A fitted model's guesses for possibly hypothetical materials (not first-principles results)

According to ML-r2SCAN+rVV10, NaNpTeSe (Pm) (at 300 K) has a median lifetime (heat carriers) of 11 ps. According to ML-r2SCAN+U, Rb₂Ni₅CoO₁₂ (P2/m, No. 10) has a net magnetic moment of 0.00 μB per atom.